# ML estimates for materials that may not exist (not first-principles results)

[ML-r²SCAN+rVV10 shifted to the HSE06 gap] TlKTeCl6 in #194: long-wavelength refractive index = 1.97
[ML-r2SCAN] Mn6TeAs7 in #65: cohesive energy = 3.31 eV atom⁻¹
[ML-r²SCAN+U] CrLuB2F12 in #111: θ_D (from mean phonon frequency) = 786 K
[ML-r2SCAN] Ti6Zn6Bi2Sb in R-3m: spectral reflectance R(λ) at 650 nm = 52.4 %
[ML-r2SCAN] Ga8Se in I4/mmm: mean sound speed = 1.40 km/s
[ML-r²SCAN+rVV10] C6H18Cl4P2Mo in #14: estimated minimum direct band gap = 1.14 eV
[ML-r2SCAN] BaIn3Pt2 in C2/m: spectral reflectance R(λ) at 450 nm = 47.8 %
[ML-r2SCAN] Sn5Ir6B2 in #189, neutral missing B atom, B-rich: defect formation energy (no ionic relaxation) = 0.87 eV
[ML-r2SCAN] Cu3Zn2Ag2 in #12: interband ε_2 at 2 eV = 4.40
[ML-r2SCAN] ZnMg2Sc6 in #139: mean interband ε″ (800–2500 nm) = 35.3
[ML-r2SCAN] Hf3Y2BaS3 in #139: DOS at the Fermi level = 0.563 per eV per atom
[ML-r2SCAN] O2CoCuN in P4/mmm: hyperbolic window width = 0.074 eV